Learned estimates of DFT results for possibly hypothetical materials.

We ran ML-r2SCAN+rVV10 with HSE06 band edges on ML MoSe2 on a Cu (110) electrode (remark: this method failed a lab check) and found that its electron barrier is 0.59 eV.
We ran ML-r2SCAN+rVV10 with HSE06 band edges on monolayer HfSe2 on VTe2 (remark: this method failed a lab check) and found that its electron barrier is 0.27 eV.
We ran ML-r2SCAN+rVV10 with HSE06 band edges on ML phosphorene on a TaS2 electrode (remark: this method failed a lab check) and found that its electron barrier is 1.36 eV.
When ML PtTe2 on an IrTe2 electrode is calculated with ML-r2SCAN+rVV10 with HSE06 band edges (remark: this method failed a lab check), the electron barrier is 0.74 eV.
We ran ML-r2SCAN+rVV10 with HSE06 band edges on monolayer h-BN on Sb(0001) (remark: this method failed a lab check) and found that its electron barrier is 3.09 eV.
When ML α-In2Se3 (tetrahedral In down) on a Nb (110) electrode is calculated with ML-r2SCAN+rVV10 with HSE06 band edges (remark: this method failed a lab check), the electron barrier is 0.49 eV.
We ran ML-r2SCAN+rVV10 with HSE06 band edges on ML MoTe2 on a HfTe2 electrode (remark: this method failed a lab check) and found that its electron barrier is 1.10 eV.
We ran ML-r2SCAN+rVV10 with HSE06 band edges on ML GaSe on a NiTe2 electrode (remark: this method failed a lab check) and found that its electron barrier is 1.18 eV.